Machine-learning estimates, not calculations

- zinc-blende GaSb, P_Ga–V_Ga complex carrying total charge -2: ML-estimated r2SCAN rate-limiting migration barrier 1.99 eV